Machine-learning estimates, not calculations

At the ML-predicted HSE06 level, the C_Ge-C_i complex in diamond-cubic Ge in Fd-3m shows a defect-pair binding energy for C_Ge(0) + C_i(-1) → C_Ge–C_i(-1) of 1.43 eV. According to estimated HSE06, a nearest-neighbor pair of interstitial beryllium and lanthanum replacing a gallium atom in α-GaN has a binding energy at E_F = mid-gap of 0.41 eV.